crystal  functional  ideal work of separation (unrelaxed) [J/m2]
single-layer Bi2Se3 supported on TiS2  ML-r2SCAN+rVV10  0.25
single-layer PtS2 supported on Cu(110)  ML-r2SCAN+rVV10  1.43
single-layer GaTe supported on TaN(100)  ML-r2SCAN+rVV10  1.34
monolayer ZrS3 on Sb(01-12)  ML-r2SCAN+rVV10  0.34
single-layer SnSe supported on RuO2(110)  ML-r2SCAN+rVV10  1.81
monolayer WSSe (Se side down) on TiN(100)  ML-r2SCAN+rVV10  0.55
single-layer PbI2 supported on TiS2  ML-r2SCAN+rVV10  0.20
single-layer WSSe (S side down) supported on Sn(101)  ML-r2SCAN+rVV10  0.36
single-layer phosphorene supported on PdTe2  ML-r2SCAN+rVV10  0.33
single-layer PdSe2 supported on HfSiS  ML-r2SCAN+rVV10  0.27
single-layer TiS3 supported on HfN(100)  ML-r2SCAN+rVV10  3.55
monolayer phosphorene on Re(0001)  ML-r2SCAN+rVV10  3.81